Surrogate-model predictions

At the surrogate r2SCAN+rVV10 level, orthorhombic ScSi(010) covered by cubic LaRu2(111) shows a work per unit area to separate the interface into two free surfaces of 2.2 J m-2.